Estimates, from a fitted model

# ML-estimated T_m [K]; ML-estimated formation enthalpy [eV/atom]; ML-estimated room-temperature thermal conductivity [W/(m K)]; ML-estimated shear modulus [GPa]
Cd1 Hg1 Pd2 Se4 = 1017, -0.38, 1.0, 16.3
Ti1 Zn1 = 1397, -0.23, 31, 52
Ag2 Br6 Ir1 = 627, -0.40, 0.58, 7.0
F2 Ge2 O3 = 1018, -2.2, 6.2, 48.2
Na3CaCrSe4 = 1212, -1.3, 1.1, 18.0
IBr3 (C2/m) = 342, -0.16, 0.8, 5.4
Pd3 S1 Sb2 Se1 = 982, -0.45, 9, 20.9
Cs3TbI6 = 992, -1.7, 0.43, 5.1
NaIn2 = 678, -0.17, 27, 12.7
SiIO8 = 484, -0.75, 4.3, 14.2
Ni2 Si1 Ti1 = 1796, -0.66, 11, 61
Gd2 Na1 Nd1 O5 = 2162, -3.4, 1.6, 58
Ce5Si3 = 1601, -0.72, 1.5, 29.2
GeTi = 1821, -0.68, 7.8, 77
Gd1 N4 = 1138, -0.29, 5.9, 34.7
H1 O4 Tc1 = 491, -1.3, 2.8, 11.9